Within ML-r²SCAN+rVV10, fcc Ag(100) on top of tetragonal Nb<sub>3</sub>Si<sub>2</sub>(111) is found to have a V<sub>CPD</sub> of 0.13 eV.
Sr2Cu4SnGe3 [P-4m2] was studied in ML-r2SCAN meta-GGA, where its ρ × λ (best axis) equals 11.6 ×10⁻¹⁶ Ω m².
Within ML-r2SCAN meta-GGA, tetragonal Na₂ZnB₆ [P4/mmm] is found to have an opaque-surface solar absorptance α<sub>sol</sub> of 57.6 %.
Hf<sub>5</sub>Ti<sub>9</sub>Bi<sub>4</sub>O<sub>3</sub> [I4/mmm] was studied in ML-r2SCAN meta-GGA, where its stiffness matrix element C<sub>44</sub> equals 40.8 GPa.
Nb<sub>5</sub>Al<sub>3</sub> [P4/mmm] was studied in ML-r2SCAN meta-GGA, where its colour parameter L* equals 79.5.
Sr<sub>5</sub>Al<sub>6</sub>O<sub>14</sub> [Cmc2<sub>1</sub>] was studied in ML-DD-r²SCANH with spin-orbit coupling, where its DD-r2SCANH minimum direct gap minus fundamental gap equals 0.010 eV.
the interface between K(110) and ScB<sub>2</sub>(10−11) (aluminium diboride structure) was studied in ML-r²SCAN+rVV10, where its interfacial distance equals 2.76 angstrom.
ScZrIrPd [Pm-3m] was studied in ML-r2SCAN meta-GGA, where its inverse volume compressibility equals 165 GPa.
an InAs/MgS<sub>1−x</sub>Te<sub>x</sub> (x = 0.6875) heterostructure grown on ZnTe(001) was studied in ML-HSE06 + SOC, where its predicted energy gap of the second layer equals 2.60 eV.
Na4Mg6Ge2Te9S3 [P21] was studied in ML-HSE06 hybrid DFT, where its predicted E<sub>g</sub> (direct) equals 2.10 eV.
Within ML-r2SCAN meta-GGA, Na<sub>3</sub>Li<sub>6</sub>SbAs<sub>2</sub>S<sub>9</sub> [P-1] (300 K) is found to have a median phonon scattering time for heat-carrying modes of 5.8 ps.
Within ML-r2SCAN meta-GGA, Rh<sub>3</sub>Ir<sub>2</sub>Pd [P-42m] is found to have an ω<sub>p</sub>,max of 7.24 eV.